{"formula": "Pt₂Ga₃ contact on AlGaN₂(0001)", "xc": "ML-r2SCAN", "interfacial energy [J/m2]": 1.4}
{"formula": "CuAl₂ contact on O-terminated diamond(100)", "xc": "ML-r2SCAN", "interfacial energy [J/m2]": -4.5}
{"formula": "Ir2Si on H-terminated diamond(001)", "xc": "ML-r2SCAN", "interfacial energy [J/m2]": 2.0}
{"formula": "AuGa2 on Ga2AsSb(001)", "xc": "ML-r2SCAN", "interfacial energy [J/m2]": 0.6}
{"formula": "Zr₅Pb₃ contact on GaN(0001̄)", "xc": "ML-r2SCAN", "interfacial energy [J/m2]": 0.3}
{"formula": "Ca contact on AlGaN₂(0001̄)", "xc": "ML-r2SCAN", "interfacial energy [J/m2]": -0.1}
{"formula": "Nb3Ir on ZnO(0001)", "xc": "ML-r2SCAN", "interfacial energy [J/m2]": -1.1}
{"formula": "Ti5Ge3 on GaAs(110)", "xc": "ML-r2SCAN", "interfacial energy [J/m2]": 0.6}